Learned estimates of DFT results for real and hypothetical materials

[ML-HSE06 hybrid DFT] HoPdBi [F-43m], Te on Bi's site (remark: further charges may be stable; 4f levels left out): ε(0/+1) − Ev = 0.18 eV
[ML-r2SCAN with HSE06 band edges] LiC2O2 [#12], O-site N (remark: further charges may be stable): ε(0/+1) − Ev = 0.90 eV
[ML-DD-RSH-CAM] Y3CuAsSe7 [#173], Cu-site Mg (remark: further charges may be stable): ε(0/+1) − Ev = 1.63 eV
[ML-HSE06 hybrid DFT] Ca2Zn5Cu10Ge3Se10S10 [#5], Zn-site In (remark: further charges may be stable): ε(0/+1) − Ev = 1.38 eV
[ML-r2SCAN with HSE06 band edges] ordered Mg0.75Zn0.25O [#31], O-site N (remark: further charges may be stable): ε(0/+1) − Ev = 0.99 eV
[ML-HSE06 hybrid DFT] SrHfSnS5 [P31m], Cl on S's site (remark: further charges may be stable): ε(0/+1) − Ev = 1.53 eV
[ML-HSE06 hybrid DFT] RbCsS [#62], S-site F (remark: further charges may be stable): ε(0/+1) − Ev = 2.74 eV
[ML-r2SCAN with HSE06 band edges] topaz-type Al2GeO4F2, Al-site Si (remark: further charges may be stable): ε(0/+1) − Ev = 5.71 eV
[ML-r2SCAN+rVV10 with HSE06 band edges] ordered CdSe0.5S0.5 [#156], Cd-site Cr (remark: further charges may be stable): ε(0/+1) − Ev = 0.79 eV
[ML-r2SCAN with HSE06 band edges] diiron trioxide (Fe2O3) [#60], native Fe interstitial (remark: further charges may be stable): ε(0/+1) − Ev = 2.96 eV
[ML-r2SCAN with HSE06 band edges] gallium monoarsenide (GaAs) [#216], Ga-site Si (remark: further charges may be stable): ε(0/+1) − Ev = 1.35 eV
[ML-r2SCAN with HSE06 band edges] SrCa2SnGe2S9 [P-1], interstitial S (remark: further charges may be stable): ε(0/+1) − Ev = 0.82 eV